A fitted model's guesses (not simulated directly)

Crystal, Theory, Remark, Work of separation (WoS) [J m⁻²]
film of Pb (001) on CaF2 (111), ML-r2SCAN+rVV10, this method failed a lab check, 0.24